ML estimates for known or invented materials

## ZnO(000-1) contacted by YAg
ML-r2SCAN with HSE06 band edges results
remark: this method failed a lab check
electron barrier: -0.11 eV

## Ba6Ce2FeTe6O27 (space group R-3m)
ML-DFT (r2SCAN) results
predicted band gap: 0.07 eV

## rock-salt TbAs(100)/tetragonal HfO2(001)
ML-r2SCAN+rVV10 results
remark: this method failed a lab check
work of separation: 1.04 J/m²

## cubic Ti4Sb3 (space group #220)
ML-DFT (r2SCAN) results
formation energy: -0.56 eV/atom